These calculated values have been blurred a little, so none is exact

{"compound": "monoclinic HfO2", "space_group": "P21/c", "system": "nearest-neighbour configuration of one F atom in place of a host O atom and a vacancy on the O sublattice", "method": "approximate HSE06", "binding energy (positive if they attract) (F_O(0) + v_O(-1) → F_O–v_O(-1)) [eV]": 0.61}